Surrogate-model predictions

tetragonal MoSi2 (101) on a cubic YPt3 (110) substrate by ML-estimated r2SCAN+rVV10 => W_sep 4.5 J/m^2
cubic Na (110) on a tetragonal Ag2BaGeS4 (001) substrate by ML-estimated r2SCAN+rVV10 (remark: this method failed a lab check: work of separation) => W_sep 0.7 J/m^2
cubic Bi12SiO20 (100) on a tetragonal HfO2 (001) substrate by ML-estimated r2SCAN+rVV10 => W_sep 1.5 J/m^2
cubic TiRu (100) on a tetragonal Bi2O2Se (101) substrate by ML-estimated r2SCAN+rVV10 (remark: this method failed a lab check: work of separation) => W_sep 3.2 J/m^2
Sr (001)–B-ended ReB2 (0001) (rhenium diboride type) interface by ML-estimated r2SCAN+rVV10 (remark: this method has passed no lab check, and failed one on pairs that react) => W_sep 2.2 J/m^2
tetragonal TiAl (110) on an orthorhombic TiB (001) substrate by ML-estimated r2SCAN+rVV10 => W_sep 3.5 J/m^2
cubic ScAl3 (100) on a tetragonal CdZnTe2 (001) [zincblende (100)] substrate by ML-estimated r2SCAN+rVV10 (remark: this method failed a lab check: work of separation) => W_sep 0.9 J/m^2
cubic Co2FeAl (111) on a cubic Rh (111) substrate by ML-estimated r2SCAN+rVV10 => W_sep 4.7 J/m^2